A fitted model's guesses for possibly hypothetical materials (not calculations):

ML-r2SCAN+rVV10 predicts that TiAl(101) on In2O3(110) (bixbyite structure) (remark: this method failed a lab check) has a work of separation of 2.84 J/m².

ML-r2SCAN+rVV10 predicts that the interface between Cu(001) and SnO(001) (remark: this method failed a lab check) has a work of separation of 1.26 J/m².

ML-r2SCAN+rVV10 gives the interface between Al3Sc(111) and NaCl(001) (remark: this method failed a lab check) a work of separation of 0.30 J/m².

ML-r2SCAN+rVV10 gives the interface between CuPd(110) and TiO2-terminated BaTiO3(001) (remark: this method failed a lab check) a work of separation of 1.48 J/m².

ML-r2SCAN+rVV10 gives the interface between Nb(110) and RuB2(110) (remark: this method failed a lab check) a work of separation of 4.92 J/m².

ML-r2SCAN+rVV10 gives the interface between Cr(110) and ZnTiO3(10−14) (remark: this method failed a lab check) a work of separation of 2.16 J/m².

ML-r2SCAN+rVV10 gives the interface between Pt(111) and MoSi2(110) (remark: this method failed a lab check) a work of separation of 4.66 J/m².

ML-r2SCAN+rVV10 gives Cu(001) on SiO2(111) (α-cristobalite structure) (remark: this method failed a lab check) a work of separation of 0.74 J/m².

ML-r2SCAN+rVV10 predicts that the interface between Bi(0001) and Si-terminated CoSi(111) (remark: this method failed a lab check) has a work of separation of 1.26 J/m².

ML-r2SCAN+rVV10 predicts that the interface between Al(001) and ZnAl2O4(001) (remark: this method failed a lab check) has a work of separation of 1.08 J/m².

ML-r2SCAN+rVV10 gives CuAu(101) on Mo2N(101) (anti-anatase structure) (remark: this method failed a lab check) a work of separation of 2.64 J/m².

ML-r2SCAN+rVV10 gives the interface between In(101) and SnO(001) (remark: this method failed a lab check) a work of separation of 0.42 J/m².

ML-r2SCAN+rVV10 gives the interface between Sb(0001) and Ta2O5(110) (remark: this method failed a lab check) a work of separation of 0.41 J/m².

ML-r2SCAN+rVV10 predicts that the interface between Pb(111) and LiYF4(112) (remark: this method failed a lab check) has a work of separation of 0.26 J/m².

ML-r2SCAN+rVV10 predicts that the interface between Ni(111) and YSi(010) (remark: this method failed a lab check) has a work of separation of 3.00 J/m².

ML-r2SCAN+rVV10 gives Mg(0001) on Pt2Si(112) (ThH2 structure) (remark: this method failed a lab check) a work of separation of 2.66 J/m².

ML-r2SCAN+rVV10 predicts that Ag(001) on Ni2B(101) (CuAl2 structure) (remark: this method failed a lab check) has a work of separation of 2.73 J/m².

ML-r2SCAN+rVV10 gives Ni(001) on CaTiO3(001) (orthorhombic perovskite structure) (remark: this method failed a lab check) a work of separation of 1.58 J/m².

ML-r2SCAN+rVV10 gives the interface between Ni(001) and 4H-structured SiC(11−20) (remark: this method failed a lab check) a work of separation of 3.63 J/m².

ML-r2SCAN+rVV10 predicts that the interface between Pd(001) and O-terminated PtCoO2(01−11) (remark: this method failed a lab check) has a work of separation of 2.35 J/m².

ML-r2SCAN+rVV10 predicts that the interface between Pt3Sn(111) and LiCl(110) (remark: this method failed a lab check) has a work of separation of 0.54 J/m².

ML-r2SCAN+rVV10 gives the interface between Rh(001) and LaScO3(100) (remark: this method failed a lab check) a work of separation of 1.89 J/m².

ML-r2SCAN+rVV10 gives the interface between CoAl(110) and SnO2(101) (remark: this method failed a lab check) a work of separation of 2.64 J/m².

ML-r2SCAN+rVV10 gives the interface between La(111) and TaC(001) (remark: this method failed a lab check) a work of separation of 2.45 J/m².

ML-r2SCAN+rVV10 gives the interface between Pb(001) and NaF(001) (remark: this method failed a lab check) a work of separation of 0.22 J/m².

ML-r2SCAN+rVV10 gives the interface between Ca(111) and N-terminated ε-TaN-structured TaN(11−21) (remark: this method failed a lab check) a work of separation of 2.37 J/m².

ML-r2SCAN+rVV10 predicts that the interface between Pb(111) and TiN(001) (remark: this method failed a lab check) has a work of separation of 0.90 J/m².

ML-r2SCAN+rVV10 predicts that the interface between NiAl(110) and rutile-structured GeO2(101) (remark: this method failed a lab check) has a work of separation of 1.93 J/m².

ML-r2SCAN+rVV10 predicts that the interface between Sb(0001) and GaPO4(01−12) (remark: this method failed a lab check) has a work of separation of 0.29 J/m².

ML-r2SCAN+rVV10 predicts that the interface between Co(0001) and LaGaO3(010) (remark: this method failed a lab check) has a work of separation of 2.29 J/m².

ML-r2SCAN+rVV10 gives Re(0001) on PbWO4(001) (scheelite structure) (remark: this method failed a lab check) a work of separation of 1.09 J/m².

ML-r2SCAN+rVV10 gives the interface between Zn(0001) and K-terminated KMgF3(001) (remark: this method failed a lab check) a work of separation of 0.28 J/m².